C8H16HgN6F2 (space group C2/c) was studied in ML-r²SCAN+rVV10, where its CBM effective mass equals 1.71 m₀. MgSHI (space group P63mc) was studied in ML-DFT (r2SCAN), where its CBM effective mass equals 0.41 m₀. Pu3BiCs4S8 (space group C2/m) was studied in ML-DFT (r2SCAN), where its CBM effective mass equals 18.1 m₀. Within ML-DFT (r2SCAN), Ba4NaSb3O12 (space group C2) is found to have a CBM effective mass of 0.44 m₀.